Sb₂SrO₄ [I4₁/a, tetragonal], 300 K by ML-DFT (r2SCAN) → phonon thermal conductivity parallel to c 2.79 W/(m K)